LaZn contact on In2AsP(001) | ML-DFT (r2SCAN) | interfacial energy σ -1.96 J/m^2
PtSb contact on SiGe(100) | ML-DFT (r2SCAN) | interfacial energy σ 0.23 J/m^2
Mo2N on BP(001) | ML-DFT (r2SCAN) | interfacial energy σ 1.20 J/m^2
AuZn contact on Ge(110) | ML-DFT (r2SCAN) | interfacial energy σ 0.71 J/m^2